Estimates, from a fitted model

# ML-estimated electrical resistivity [μΩ cm]
SrCu₂As₁.₂₁P₀.₇₉ (I4/mmm) | 60
Mg2NiTm | 27
Ru₄Sn₁₃Sr₃ | 210